Crystal & Symmetry & Case & Method & Remark & Result \\
\hline
RbCl & Fm-3m, cubic & - & ML-r²SCAN & - & high-frequency dielectric constant ε_∞ (r2SCAN) 2.2 \\
Mg₂Zn₂Ga₃ & C2/m, monoclinic & - & ML-r²SCAN & - & E_form 0.0 eV atom⁻¹ \\
La₂SiO₅ & C2/c, monoclinic & In on the La site & ML-HSE & further charges may be stable & ε(1+/0) − E_v 0.9 eV \\
a-(SiO₂)₀.₅₈₂(B₂O₃)₀.₂₉₁(Al₂O₃)₀.₁₂₈ & - & - & ML-r2SCAN with HSE06's shift & a learned potential made the glass; this method failed a lab check & estimated Tauc band gap 7.4 eV \\